Machine-learning estimates for known or invented materials (not calculations):

Q: What does ML-r²SCAN with HSE06 band edges give for AlSb(001) covered by TiNi (remark: this method failed a lab check)?
A: The E$_{c}$ − E$_{F}$ at the interface is 0.90 eV.